{"compound": "Fe2CoNi", "space_group": "No. 216", "method": "ML-r2SCAN", "log moment slope with log volume": 0.42}
{"compound": "TaCr8PIrOs", "space_group": "No. 99", "method": "ML-r2SCAN", "log moment slope with log volume": 3.87}
{"compound": "ZrNiAs2", "space_group": "No. 129", "method": "ML-r2SCAN", "log moment slope with log volume": 2.22}
{"compound": "VNi4P2", "space_group": "No. 136", "method": "ML-r2SCAN", "log moment slope with log volume": 2.87}
{"compound": "VSi2O6", "space_group": "No. 2", "method": "ML-r²SCAN+U", "log moment slope with log volume": 0.19}
{"compound": "Ag2CrGa3", "space_group": "No. 63", "method": "ML-r2SCAN", "log moment slope with log volume": 0.94}
{"compound": "TaEuO4", "space_group": "No. 13", "method": "ML-r²SCAN+U", "log moment slope with log volume": 0.10}
{"compound": "Ca2Ni3RhAs4", "space_group": "No. 215", "method": "ML-r2SCAN", "log moment slope with log volume": 3.59}
{"compound": "Mg2AlIrO6", "space_group": "No. 225", "method": "ML-r2SCAN", "log moment slope with log volume": 0.36}
{"compound": "Ta8MnNbNi7B9", "space_group": "No. 14", "method": "ML-r2SCAN", "log moment slope with log volume": 2.57}
{"compound": "CaMn2Si9", "space_group": "No. 191", "method": "ML-r2SCAN", "log moment slope with log volume": 3.64}
{"compound": "Sn2CuO3", "space_group": "Immm", "method": "ML-r2SCAN", "log moment slope with log volume": 0.38}